AlAu$_{5}$ (P2$_{1}$/m, monoclinic) | ML-r2SCAN | reflectance (650 nm): 79 %